We used a machine-learned model to estimate what the named method would give for every value below; these are not calculations or measurements. Some random noise has been added.

The surrogate r2SCAN+rVV10 result for the relaxed work of separation (cost per unit area of detaching the film, with the impurity on the more favourable face) of an interface holding 3.7 atoms of C per square nanometre between Cu3Au(111) and tetragonal zirconia-type ZrO2(101) (remark: this method failed a lab check: a work of adhesion's change between two substrates) is about 0.9 J/m2.
The surrogate r2SCAN number for the relaxed separation energy per unit area of the Be(0001)/aluminium diboride-type YB2(10-11) interface with H impurities at 7.6e14 cm⁻² (remark: not checked against measurements) is 0.9 J/m².
Within surrogate r2SCAN, the segregation energy per dopant atom for the Sc_i defect at the interface of SiGe(110) with an overlayer of Zr2Si (remark: an idealized interface) comes to -2.3 eV.
Next is the Ta(110)/scheelite-type LiYF4(101) interface with O impurities at 2.2e14 cm⁻² (remark: this method failed a lab check: a work of adhesion's change between two substrates), where surrogate r2SCAN+rVV10 puts the relaxed film-substrate work of separation at 0.6 J/m2.
